This document contains no calculations or measurements, only machine-learned estimates of what each named method would give. Some random noise has been added.

For the In_Si substitutional defect at the junction of ZrC (rock salt) and Si(110) (remark: an idealized interface), the bulk-to-interface segregation energy expected from ML-r²SCAN is about -1.4 eV.
This section concerns interstitial Na next to interstitial Ni in rutile GeO2 (P42/mnm), whose binding energy of the complex for neutral defects (positive means attraction) in ML-HSE is about 0.9 eV.
At the ML-HSE level, the incremental interstitial binding energy for interstitial Ru attached to the vacancy-centred Mg2V cluster in Ge (remark: all defects neutral) is 1.8 eV.
Turning to a single Pt interstitial located at the Si(001)/Rh (fcc) boundary (remark: an idealized interface), the ML-r²SCAN segregation energy (best interface site versus semiconductor bulk, negative values favour pile-up) amounts to -1.8 eV.
